# Neural-network predictions for materials that may not exist (not first-principles results)

According to ML-r²SCAN+rVV10, a Ta (110) (Im3̄m)/Cu₂O (110) (Pn3̄m) junction (remark: this method failed a lab check) has a work of separation W_sep of 4.18 J/m2.
At the ML-r²SCAN+rVV10 level, a TiS₃ (001) (P2₁/m)/PtP₂ (100) (Pa3̄) junction (remark: this method failed a lab check) shows a work of separation W_sep of 0.58 J/m2.
At the ML-r²SCAN+rVV10 level, a Zr₅Si₃ (0001) (P6₃/mcm)/RuO₂ (110) (P4₂/mnm) junction (remark: this method failed a lab check) shows a work of separation W_sep of 5.35 J/m2.
At the ML-r²SCAN+rVV10 level, a TiO₂ (112) (I4₁/amd)/GaGeTe (0001) (R3̄m) junction (remark: this method failed a lab check) shows a work of separation W_sep of 0.24 J/m2.
According to ML-r²SCAN+rVV10, C2/m TaAs2(100) on Fm-3m YSe(100) (remark: this method failed a lab check) has a work of separation W_sep of 1.79 J/m2.
At the ML-r²SCAN+rVV10 level, R-3m Th3N4(0001) on Fm-3m Au(111) (remark: this method failed a lab check) shows a work of separation W_sep of 1.40 J/m2.
At the ML-r²SCAN+rVV10 level, a Cu₂GeSe₃ (010) (Cc)/Bi₂O₂S (110) (Pnnm) junction (remark: this method failed a lab check) shows a work of separation W_sep of 0.61 J/m2.
According to ML-r²SCAN+rVV10, a Dy₂O₃ (110) (Ia3̄)/CuInSe₂ (110) (I4̄2d) junction (remark: this method failed a lab check) has a work of separation W_sep of 1.04 J/m2.
According to ML-r²SCAN+rVV10, a KI (100) (Fm3̄m)/B₄C (010) (Cm) junction, lattice match 2 (remark: this method failed a lab check) has a work of separation W_sep of 0.61 J/m2.
According to ML-r²SCAN+rVV10, a Nb₃Ge (110) (Pm3̄n)/NaCl (100) (Fm3̄m) junction (remark: this method failed a lab check) has a work of separation W_sep of 0.70 J/m2.
At the ML-r²SCAN+rVV10 level, a Si₂N₂O (110) (Cmc2₁)/Cu (110) (Fm3̄m) junction, lattice match 2 (remark: this method failed a lab check) shows a work of separation W_sep of 1.94 J/m2.
According to ML-r²SCAN+rVV10, an Y₂MoO₆ (010) (C2/c)/PrAlO₃ (101̄4) (R3̄c) junction (remark: this method failed a lab check) has a work of separation W_sep of 2.25 J/m2.
According to ML-r²SCAN+rVV10, Fd-3m Y2Ti2O7(100) on F-43m AgI(110) (remark: this method failed a lab check) has a work of separation W_sep of 0.50 J/m2.
At the ML-r²SCAN+rVV10 level, an As (0001) (R3̄m)/ScRh₃ (100) (Pm3̄m) junction (remark: this method failed a lab check) shows a work of separation W_sep of 3.17 J/m2.
According to ML-r²SCAN+rVV10, an ErMg (110) (Pm3̄m)/Cu (110) (Fm3̄m) junction, lattice match 3 (remark: this method failed a lab check) has a work of separation W_sep of 2.97 J/m2.
According to ML-r²SCAN+rVV10, a BeTe (110) (F4̄3m)/ZnGa₂S₄ (100) (I4̄) junction (remark: this method failed a lab check) has a work of separation W_sep of 0.44 J/m2.
According to ML-r²SCAN+rVV10, a CaCN₂ (011̄2) (R3̄m)/Pt₂Si (112) (I4/mmm) junction (remark: this method failed a lab check) has a work of separation W_sep of 0.98 J/m2.
At the ML-r²SCAN+rVV10 level, an Al₂O₃ (011̄2) (R3̄c)/Mo₅Ge₃ (100) (I4/mcm) junction (remark: this method failed a lab check) shows a work of separation W_sep of 1.42 J/m2.
According to ML-r²SCAN+rVV10, a ScN (100) (Fm3̄m)/MoSe₂ (0001) (P6₃/mmc) junction (remark: this method failed a lab check) has a work of separation W_sep of 0.53 J/m2.
According to ML-r²SCAN+rVV10, an In (001) (I4/mmm)/CdS (110) (F4̄3m) junction (remark: this method failed a lab check) has a work of separation W_sep of 0.54 J/m2.
At the ML-r²SCAN+rVV10 level, a NiGe (001) (Pnma)/YH₂ (111) (Fm3̄m) junction, lattice match 4 (remark: this method failed a lab check) shows a work of separation W_sep of 1.92 J/m2.
According to ML-r²SCAN+rVV10, a RuAl (100) (Pm3̄m)/InF₃ (011̄2) (R3̄c) junction (remark: this method failed a lab check) has a work of separation W_sep of 1.53 J/m2.
According to ML-r²SCAN+rVV10, Cmcm MgTi2O5(023) on Pm-3m RbHgF3(100) (remark: this method failed a lab check) has a work of separation W_sep of 1.36 J/m2.
At the ML-r²SCAN+rVV10 level, P-3m1 SrZn2P2(10-11) on R-3m Bi2Se3(0001) (remark: this method failed a lab check) shows a work of separation W_sep of 0.42 J/m2.